Machine-learning estimates, not calculations

According to ML-estimated r2SCAN+rVV10, the cuprite cuprous oxide (111)/perovskite SrBiO3(011) interface has an ideal work of separation of 1.32 J/m2.

According to ML-estimated r2SCAN+rVV10, the L12 CuAu3(110)/orthorhombic SRO(100) interface has an ideal work of separation of 1.99 J/m2.

According to ML-estimated r2SCAN+rVV10, the tetragonal lanthanum copper oxysulfide (001)/tetragonal lanthanum oxyfluoride (100) interface has an ideal work of separation of 1.09 J/m2.

According to ML-estimated r2SCAN+rVV10, the monoclinic Ag2SiS3(001)/cubic ScPtSb(100) interface has an ideal work of separation of 1.41 J/m2.

At the ML-estimated r2SCAN+rVV10 level, Fd-3m LiZn(111) on R-3c Ga2O3(0001) (remark: this method failed a lab check: work of separation) shows an ideal work of separation of 2.11 J/m2.

According to ML-estimated r2SCAN+rVV10, the cubic SrHg(100)/cubic zinc aluminate (100) interface (remark: this method failed a lab check: work of separation) has an ideal work of separation of 2.87 J/m2.

According to ML-estimated r2SCAN+rVV10, the hexagonal PtSb(10-10)/orthorhombic lanthanum indate (100) interface (remark: this method failed a lab check: work of separation) has an ideal work of separation of 0.76 J/m2.

According to ML-estimated r2SCAN+rVV10, the hexagonal thulium(0001)/tetragonal dititanium nitride (111) interface has an ideal work of separation of 3.27 J/m2.

According to ML-estimated r2SCAN+rVV10, P-3m1 La2O3(0001) on I4/mmm RbAgO(110) has an ideal work of separation of 0.44 J/m2.

According to ML-estimated r2SCAN+rVV10, the tetragonal FeNi(001)/trigonal hafnium ditelluride (0001) interface has an ideal work of separation of 0.81 J/m2.

According to ML-estimated r2SCAN+rVV10, the cubic HfRu(111)/bcc niobium(111) interface has an ideal work of separation of 6.32 J/m2.

At the ML-estimated r2SCAN+rVV10 level, the tetragonal tin dioxide (100)/double perovskite tricalcium tungstate (010) interface shows an ideal work of separation of 2.14 J/m2.

According to ML-estimated r2SCAN+rVV10, the A15 Nb3Au(110)/tetragonal SrGa4(101) interface has an ideal work of separation of 3.31 J/m2.

At the ML-estimated r2SCAN+rVV10 level, Pm-3m LaSn3(110) on Fm-3m Li2Se(110) (remark: this method failed a lab check: work of separation) shows an ideal work of separation of 0.56 J/m2.

According to ML-estimated r2SCAN+rVV10, the A15 trichromium silicide (100)/cubic zirconium nitride (100) interface has an ideal work of separation of 3.7 J/m2.

According to ML-estimated r2SCAN+rVV10, the cubic holmium monotelluride (100)/cubic ZrIr3(110) interface has an ideal work of separation of 2.91 J/m2.

According to ML-estimated r2SCAN+rVV10, Fm-3m YN(100) on Cmc21 BaZnF4(010) has an ideal work of separation of 0.62 J/m2.

At the ML-estimated r2SCAN+rVV10 level, the cubic LaMg(111)/trigonal tantalum hemicarbide (01-11) interface shows an ideal work of separation of 2.41 J/m2.

According to ML-estimated r2SCAN+rVV10, scandium(0001) bonded to B-terminated vanadium diboride (0001) (aluminium diboride structure) (remark: this method has passed no lab check, and failed one on pairs that react) has an ideal work of separation of 5.77 J/m2.

At the ML-estimated r2SCAN+rVV10 level, the tetragonal yttrium tetraboride (001)/tetragonal barium peroxide (110) interface (remark: this method failed a lab check: work of separation) shows an ideal work of separation of 2.22 J/m2.

At the ML-estimated r2SCAN+rVV10 level, the MAX-phase Ti2AlN(0001)/orthorhombic perovskite sodium magnesium fluoride (001) interface (remark: this method failed a lab check: work of separation) shows an ideal work of separation of 1.11 J/m2.

According to ML-estimated r2SCAN+rVV10, the hexagonal dysprosium(10-10)/B2 YAg(100) interface has an ideal work of separation of 2.3 J/m2.

According to ML-estimated r2SCAN+rVV10, the cubic LaPd3(111)/orthorhombic Ti3B4(001) interface has an ideal work of separation of 2.63 J/m2.

According to ML-estimated r2SCAN+rVV10, P63/mmc Ru(0001) on P63/mmc Zr(10-11) has an ideal work of separation of 5.05 J/m2.

According to ML-estimated r2SCAN+rVV10, the tetragonal Ba4Sb2O(101)/cubic argon(111) interface has an ideal work of separation of 0.13 J/m2.

At the ML-estimated r2SCAN+rVV10 level, P63/mmc Nb2AlC(10-10) on Pmn21 WTe2(001) shows an ideal work of separation of 0.93 J/m2.

At the ML-estimated r2SCAN+rVV10 level, the B2 YAg(111)/paraelectric barium aluminate (0001) interface (remark: this method failed a lab check: work of separation) shows an ideal work of separation of 2.73 J/m2.

According to ML-estimated r2SCAN+rVV10, the tetragonal molybdenum disilicide (101)/trigonal barium zincate (10-10) interface (remark: this method failed a lab check: work of separation) has an ideal work of separation of 2.3 J/m2.

At the ML-estimated r2SCAN+rVV10 level, the hexagonal molybdenum mononitride (10-10)/cubic silver bromide (100) interface (remark: this method failed a lab check: work of separation) shows an ideal work of separation of 1.09 J/m2.

According to ML-estimated r2SCAN+rVV10, Ru(0001) on Al-ended V2AlC(0001) (211 MAX structure) (remark: this method has passed no lab check, and failed one on pairs that react) has an ideal work of separation of 4.79 J/m2.

At the ML-estimated r2SCAN+rVV10 level, the hexagonal cadmium(10-11)/cubic barium zirconate (100) interface (remark: this method failed a lab check: work of separation) shows an ideal work of separation of 0.74 J/m2.

At the ML-estimated r2SCAN+rVV10 level, the L10 platinum manganese (110)/tetragonal Y2BiO2(103) interface shows an ideal work of separation of 1.8 J/m2.